Calculated results with some random noise added

Crystal, Space group, System, Method, Remark, Result
HfO2, Pca2_1, substitutional magnesium on the hafnium site complexed with substitutional tantalum on the hafnium site (MgHf–TaHf), approximate hybrid DFT (HSE06), the host may rearrange around Mg_Hf–Ta_Hf(+1); the host may rearrange around Mg_Hf(0), binding energy (positive if they attract) (Mg_Hf(0) + Ta_Hf(+1) → Mg_Hf–Ta_Hf(+1)) 0.73 eV
wurtzite GaN, -, substitutional arsenic on the nitrogen site complexed with substitutional lithium on the gallium site (AsN–LiGa), approximate hybrid DFT (HSE06), As_N–Li_Ga can rearrange into a lower defect, transition level above valence band (+1/0) 0.92 eV
diamond cubic Si, -, zinc at a substitutional site complexed with a silicon interstitial (Zn_Si–Si_i), approximate hybrid DFT (HSE06), Zn_Si–Si_i(+2) has rearranged away from the named sites; Zn_Si–Si_i(+1) has rearranged away from the named sites, transition level above valence band (+2/+1) 0.82 eV
wurtzite AlN, -, substitutional oxygen on the nitrogen site complexed with a nitrogen vacancy (ON–VN), approximate hybrid DFT (HSE06), -, binding energy (positive if they attract) (O_N(+1) + v_N(+1) → O_N–v_N(+2)) -0.66 eV
c-In2O3, -, substitutional nitrogen on the oxygen site complexed with substitutional silicon on the indium site (NO–SiIn), approximate hybrid DFT (HSE06), the host may rearrange around N_O–Si_In(+2), transition level above valence band (+3/+2) 1.15 eV
BN, F-43m, substitutional magnesium on the boron site complexed with substitutional oxygen on the nitrogen site (MgB–ON), approximate hybrid DFT (HSE06), at or just beyond a band edge in HSE06, transition level above valence band (0/-2) 6.3 eV
θ-Al2O3, C2/m, "Pd_i diffusion, charge state 0", approximate DFT (r2SCAN), -, migration barrier (along [0 1 0]) 0.35 eV
HfZrO4, Pc, "substitutional aluminum on the zirconium site complexed with substitutional titanium on the hafnium site (AlZr–TiHf), an ordered alloy", approximate hybrid DFT (HSE06), -, binding energy (positive if they attract) (Al_Zr(-1) + Ti_Hf(0) → Al_Zr–Ti_Hf(-1)) 0.32 eV
α-quartz SiO2, P3_221, substitutional germanium on the silicon site complexed with substitutional nitrogen on the oxygen site (GeSi–NO), approximate hybrid DFT (HSE06), -, binding energy (positive if they attract) (between neutral defects) 0.4 eV
3C-SiC, F-43m, substitutional boron on the silicon site complexed with substitutional phosphorus on the silicon site (BSi–PSi), approximate hybrid DFT (HSE06), at or just beyond a band edge in HSE06, transition level above valence band (+1/0) -0.07 eV
HfSiO4, I41/amd, B on Si's site next to Y on Hf's site, approximate hybrid DFT (HSE06), -, binding energy (positive if they attract) (B_Si(+1) + Y_Hf(-1) → B_Si–Y_Hf(0)) 1.2 eV
monoclinic ZrO2, P21/c, N on O's site next to Ti on Zr's site, approximate hybrid DFT (HSE06), N_O–Ti_Zr(+5) may not be converged, transition level above valence band (+5/+4) 1.06 eV